The numbers that follow are not calculations or measurements: all are machine-learned estimates of what the specified method would give. Some random noise has been added.

For the pairwise binding energy of a pair of adjacent defects in SiGe comprising substitutional Sb on the Si site and one Pd atom in place of a host Si atom (remark: all defects neutral), surrogate HSE06 yields about 1.5 eV.
If you need the interfacial segregation energy for a single Ru interstitial placed at the RuO2 (rutile type)-on-Si(110) interface (remark: an idealized interface), surrogate r2SCAN gives -0.85 eV.
The short answer is that the surrogate HSE06 defect-pair binding energy (all species neutral, positive for attraction) for the Ag_Ge substitutional defect in the first coordination shell of the Na_i defect in SiGe, ordered as zinc blende (the real alloy is random) is about 1.3 eV.
Within the surrogate HSE06 approximation, the pair binding energy (neutral charge states, negative if unbound) for silicon containing one Pt atom in an interstitial position and an extra Cl atom between lattice sites as nearest neighbours takes the value 0.72 eV.
The surrogate HSE06 prediction for the binding energy (cost of moving the two defects far apart, all species neutral) of the 1NN complex of one C atom in place of a host Ge atom with the Ta interstitial in SiGe, ordered as zinc blende (the real alloy is random) is about 0.5 eV.
The predicted pair binding strength (energy by which the neutral pair lies below its separate neutral constituents) for a defect pair in In0.5Ga0.5As, with In and Ga in alternate (001) planes (the real alloy is mostly random) with a single As vacancy next to Au occupying one Ga site, using surrogate HSE06, is 0.7 eV.
The table lists the surrogate HSE06 pairing energy (isolated neutral defects minus neutral pair, positive if bound) for one Na atom in an interstitial position next to a single Au interstitial in 3C-SiC as 3.01 eV.
